Ba3Er2Sn9 in Immm was studied in ML-r2SCAN meta-GGA, where its reflectivity (450 nm) equals 54 %. In₅Cr₃Y₃La₉Ca in P4/mmm was studied in ML-r2SCAN meta-GGA, where its reflectivity (450 nm) equals 51 %. Within ML-r2SCAN meta-GGA, CaLa₂CBi in P4/mmm is found to have a reflectivity (450 nm) of 39 %. Within ML-r2SCAN meta-GGA, TaFe2AlC in P4/mmm is found to have a reflectivity (450 nm) of 46 %. Within ML-r2SCAN meta-GGA, HoGe₂IrOs in P4̄2m is found to have a reflectivity (450 nm) of 42 %. Pd₁₂NbMg₃ in P4/mmm was studied in ML-r2SCAN meta-GGA, where its reflectivity (450 nm) equals 59 %. Within ML-r2SCAN meta-GGA, Pt₁₁Pd₂Ag₁₂Al₃Mn₂Sr₆ in P2/m is found to have a reflectivity (450 nm) of 52 %. Ga₂Hf₃ in P6₃/mmc was studied in ML-r2SCAN meta-GGA, where its reflectivity (450 nm) equals 46 %. Within ML-r2SCAN meta-GGA, La₂₁Sr₃C₁₆Se₈ in P3̄m1 is found to have a reflectivity (450 nm) of 30 %. Mo₄Au₃Pd in Pmma was studied in ML-r2SCAN meta-GGA, where its reflectivity (450 nm) equals 58 %. Within ML-r2SCAN meta-GGA, CdPt₅P in P4/mmm is found to have a reflectivity (450 nm) of 59 %. Sr2Ir5B4 in Fmmm was studied in ML-r2SCAN meta-GGA, where its reflectivity (450 nm) equals 43 %.